Machine-learning estimates for real and hypothetical materials (not first-principles results)

With ML-r2SCAN+rVV10, we obtain for As2PH24C26N2 in P-1, no. 2 a theoretical density of 1.57 g/cm³.